Estimates, from a fitted model

For each compound: ML-estimated formation enthalpy [eV/atom]; ML-estimated thermal conductivity λ [W/(m K)]
AgH2K is -0.08 2.13
B3Mo2 is -0.50 69
Pd2MnGe is -0.50 19.3
FeSi3PO10 is -2.70 3.92
ErP2 is -1.15 3.29
Fe3Sb4SnTe10 is -0.17 0.84
Li7Si2 is -0.25 2.92
Li2.98Ag0.02Sb is -0.69 3.19